# Neural-network predictions for possibly hypothetical materials

CsRbAu2 (space group Fm-3m) by ML-r²SCAN -> Debye-averaged speed of sound 1.22 km/s
Sc4InGa (space group C2/m) by ML-r²SCAN -> Debye-averaged speed of sound 3.40 km/s
La2Zn6Hf3 (space group P-62m) by ML-r²SCAN -> Debye-averaged speed of sound 2.31 km/s
NdCo4Zn4 (space group Pm) by ML-r²SCAN -> Debye-averaged speed of sound 2.50 km/s